Surrogate-model predictions for materials that may not exist (not calculations).

formula  functional  remark  work of separation [J/m²]
SrTa2O6(101) on a CaF2(111) substrate  ML-r2SCAN+rVV10  this method failed a lab check  0.7